Estimates for ideal, clean interfaces

formula & theory & remark & result \\
\hline
CaAg(001)/Ti3Al(0001) & ML-estimated r2SCAN+rVV10 & - & work of separation per unit area 2.15 J m⁻² \\
MgAg(110)/LuRh2(110) & ML-estimated r2SCAN+rVV10 & - & work of separation per unit area 2.79 J m⁻² \\
SrN2O6(111)/ZnO(0001)A & ML-estimated r2SCAN+rVV10 & - & work of separation per unit area 1.01 J m⁻² \\
ZrSi2(001)/Ti3O(10-11) & ML-estimated r2SCAN+rVV10 & - & work of separation per unit area 3.28 J m⁻² \\
SrBi2Ta2O9(100)/KMgF3(100) & ML-estimated r2SCAN+rVV10 & - & work of separation per unit area 0.96 J m⁻² \\
La-terminated La2SiO5(010)–Ir(111) interface & ML-estimated r2SCAN+rVV10 & this method failed a lab check: a work of adhesion's change between two substrates & interface separation energy 1.08 J m⁻² \\
RuO2(110)/CaGa2As2(11-20) & ML-estimated r2SCAN+rVV10 & this method failed a lab check: work of separation & work of separation per unit area 2.22 J m⁻² \\
Tc(0001)/SnO2(110) & ML-estimated r2SCAN+rVV10 & this method failed a lab check: work of separation & work of separation per unit area 2.07 J m⁻² \\
PdCu3(110)/VN(100) & ML-estimated r2SCAN+rVV10 & - & work of separation per unit area 2.12 J m⁻² \\
NdPt2(110)/FeCo(110) & ML-estimated r2SCAN+rVV10 & - & work of separation per unit area 3.34 J m⁻² \\
RuB2(100)/ZrRh3(111) & ML-estimated r2SCAN+rVV10 & - & work of separation per unit area 4.43 J m⁻² \\
Fd-3m NdMg2(100) on Cmcm ZrGe2(010) & ML-estimated r2SCAN+rVV10 & - & work of separation per unit area 2.65 J m⁻² \\
P63/mmc Ti2GaN(0001) on Pmn21 AgCu2PS4(010) & ML-estimated r2SCAN+rVV10 & this method failed a lab check: work of separation & work of separation per unit area 3.51 J m⁻² \\
TiSi-terminated Ti5Si3(0001)–Ni(111) interface & ML-estimated r2SCAN+rVV10 & this method has passed no lab check, and failed one on pairs that react & interface separation energy 4.3 J m⁻² \\
ZnSe(110)/BiOBr(001) & ML-estimated r2SCAN+rVV10 & - & work of separation per unit area 0.23 J m⁻² \\
LaInO3(010)–Ba(110) interface & ML-estimated r2SCAN+rVV10 & this method failed a lab check: a work of adhesion's change between two substrates & interface separation energy 3.02 J m⁻² \\
Ag(111) on CaTiO3(001) (orthorhombic perovskite structure) & ML-estimated r2SCAN+rVV10 & this method failed a lab check: a work of adhesion's change between two substrates & interface separation energy 0.69 J m⁻² \\
Pt2Ge3(201)/MgB2(10-10) & ML-estimated r2SCAN+rVV10 & - & work of separation per unit area 2.57 J m⁻² \\
TaS2(0001)/Ir4Si5(001) & ML-estimated r2SCAN+rVV10 & - & work of separation per unit area 1.36 J m⁻² \\
Mg(0001) on Sr-ended SrSnO3(010) (orthorhombic perovskite structure) & ML-estimated r2SCAN+rVV10 & this method failed a lab check: a work of adhesion's change between two substrates & interface separation energy 0.81 J m⁻² \\
Cd(10-10)/PtTe(0001) & ML-estimated r2SCAN+rVV10 & - & work of separation per unit area 0.75 J m⁻² \\
Fd-3m PrPt2(110) on P63/mmc Tc(0001) & ML-estimated r2SCAN+rVV10 & - & work of separation per unit area 3.6 J m⁻² \\
RuB2(100)/Pd5B2(100) & ML-estimated r2SCAN+rVV10 & - & work of separation per unit area 3.41 J m⁻² \\
R-3m KSmS2(10-14) on F-43m CuI(110) & ML-estimated r2SCAN+rVV10 & - & work of separation per unit area 0.58 J m⁻² \\
InAs(111)A/Li2O(111) & ML-estimated r2SCAN+rVV10 & - & work of separation per unit area 0.34 J m⁻² \\
SnO2(100)/LaScO3(001) & ML-estimated r2SCAN+rVV10 & - & work of separation per unit area 2.85 J m⁻² \\
AlB2(10-12)/PdCu3(110) & ML-estimated r2SCAN+rVV10 & - & work of separation per unit area 3.38 J m⁻² \\
Cu3Al(100)/ZnSiO3(110) & ML-estimated r2SCAN+rVV10 & this method failed a lab check: work of separation & work of separation per unit area 1.32 J m⁻² \\
KI(110)/cubic CdS(110) & ML-estimated r2SCAN+rVV10 & - & work of separation per unit area 0.35 J m⁻² \\
Ta4AlC3(0001)/CuS2(110) & ML-estimated r2SCAN+rVV10 & - & work of separation per unit area 4.34 J m⁻² \\
BaZnO2(01-12)/SrN6(001) & ML-estimated r2SCAN+rVV10 & - & work of separation per unit area 0.71 J m⁻² \\
δ-NbN(100)/V3B2(110) & ML-estimated r2SCAN+rVV10 & - & work of separation per unit area 3.84 J m⁻² \\